{"compound": "Sr7O13B4", "space_group": "C2/c, monoclinic", "method": "ML-r2SCANh", "remark": "without LO-TO splitting", "top zone-centre optical mode [cm⁻¹]": 1350}
{"compound": "Sn(100)/single-layer MoSi2N4 junction", "method": "ML-r2SCAN+rVV10", "work per unit area to rigidly separate the interface [J m⁻²]": 0.3}
{"compound": "β-(Al0.75Ga0.25)2O3/β-(In0.125Ga0.875)2O3 heterojunction, (−201) orientation, at the in-plane lattice constant of β-Ga2O3", "method": "an ML model of a dielectric-dependent hybrid + spin-orbit coupling", "remark": "this method failed a lab check", "valence-band offset (β-Al1.5Ga0.5O3 minus β-In0.25Ga1.75O3) [eV]": -0.5}
{"compound": "Si0.24C0.43N0.33 glass (2.998 g/cc)", "method": "ML-r2SCAN+rVV10", "remark": "a learned potential made the glass", "E [GPa]": 309}